Learned estimates of DFT results for materials that may not exist (not calculations).

Calculations on Cs₃HgH₅ (I4/mcm, tetragonal) with ML-r2SCAN yield a mean electron mass of 0.80 m_e.